# Approximate values from a learned model for materials that may not exist (not first-principles results)

## Li1 Mo1 O6 P1 (space group Pna21)
ML-r2SCAN results
hole mass: 6 m_e

## SrLi2SnSe4 (space group P21/c)
ML-r2SCAN+rVV10 results
hole mass: 1.0 m_e

## KMnAsN (space group Cmce)
ML-r2SCAN, quasi-harmonic to first order results
mean linear thermal expansion at 300 K by r2SCAN: 18 10⁻⁶/K

## a-Al2O3/Os3Ti interface
ML-r2SCAN results
remark: a learned potential made the glass; this method failed a lab check
effective work function: 4.3 eV